ML-r2SCAN+rVV10 gives glassy 71.4Bi2O3·19Ga2O3·9.5ZnO (remark: a learned potential made the glass) a Young's modulus of 47.1 GPa.

ML-r²SCAN predicts that melt-quenched amorphous Co56Zr33Nb11 (remark: a learned potential made the glass; the modulus is about 15% above a fully relaxed glass's) has a Young's modulus of 108 GPa.

ML-r2SCAN+rVV10 gives glassy As30Te70 (remark: a learned potential made the glass) a Young's modulus of 19.0 GPa.

ML-r2SCAN+rVV10 gives glassy 30.7In2O3·41.4GeO2·12.1Bi2O3·15.7SnO2 (remark: a learned potential made the glass) a Young's modulus of 84 GPa.

ML-r²SCAN gives melt-quenched amorphous Fe70Cu8B22 (remark: a learned potential made the glass; the modulus is about 15% above a fully relaxed glass's) a Young's modulus of 172 GPa.

ML-r2SCAN+rVV10 gives glassy Ge53Te35Se12 (remark: a learned potential made the glass) a Young's modulus of 32.3 GPa.

ML-r2SCAN+rVV10 predicts that amorphous Al67Sc33 oxynitride with 56% N (remark: a learned potential made the glass) has a Young's modulus of 174 GPa.

ML-r²SCAN predicts that glassy Ti30Na21Si49 (remark: a learned potential made the glass; the modulus is about 15% above a fully relaxed glass's) has a Young's modulus of 73 GPa.

ML-r²SCAN predicts that amorphous Zr61Y22Mg17 (remark: a learned potential made the glass; the modulus is about 15% above a fully relaxed glass's) has a Young's modulus of 54 GPa.

ML-r2SCAN+rVV10 gives amorphous As24Sb29In47 (remark: a learned potential made the glass) a Young's modulus of 43.0 GPa.

ML-r2SCAN+rVV10 gives glassy Ge34As49Se17 (remark: a learned potential made the glass) a Young's modulus of 39.0 GPa.

ML-r2SCAN+rVV10 gives amorphous Mo19Sb25Ta56 (remark: a learned potential made the glass) a Young's modulus of 124 GPa.